These calculated values have been blurred a little, so none is exact

cubic diamond (C), nearest-neighbor pair of B substituting for C and substitutional As on the C sublattice by approximate HSE06 => neutral binding energy 6.31 eV
2H-MoS2 in P63/mmc, Cl on S's site next to Ti on Mo's site by approximate HSE06 => complex binding energy for total charge 0 0.92 eV
InGaAs2, Pt_int [+1], ordered zinc-blende, unpaired electrons: 1 by approximate r2SCAN (remark: The search reached its limit of time before it had tried every likely hop, so a lower path is likelier than usual) => hopping barrier for long-range diffusion (at least along [1 -1 0]) 0.54 eV
bixbyite In2O3 in Ia-3, first-neighbour pair formed by Ga on the In sublattice and the N_O substitutional defect by approximate HSE06 => transition level above valence band (+1/0) 1.83 eV